Estimated by a model fitted to DFT

Crystal, Theory, Remark, Result
strontium hydride (011)/Ba2BiSbO6(11-20) interface, surrogate r2SCAN+rVV10, -, separation work 1.58 J m⁻²
Cmcm CrB(010) on P63/mmc NiSb(0001), surrogate r2SCAN+rVV10, -, separation work 4.19 J m⁻²
yttrium fluoride (111)–gallium(010) interface, surrogate r2SCAN+rVV10, this method failed a lab check: a work of adhesion's change between two substrates, ideal work of separation (W_sep) 0.44 J m⁻²
ZrNi3(0001)/magnesium fluoride (101) interface, surrogate r2SCAN+rVV10, this method failed a lab check: work of separation, separation work 1.1 J m⁻²
MgCu2(100)/calcium sulfate (010) interface, surrogate r2SCAN+rVV10, this method failed a lab check: work of separation, separation work 0.7 J m⁻²
BaNb4O6(100)/germanium(110) interface, surrogate r2SCAN+rVV10, this method failed a lab check: work of separation, separation work 1.95 J m⁻²
tungsten diselenide (0001)/strontium telluride (100) interface, surrogate r2SCAN+rVV10, -, separation work 0.31 J m⁻²
TiTc(110)/lanthanum tristannide (100) interface, surrogate r2SCAN+rVV10, -, separation work 3 J m⁻²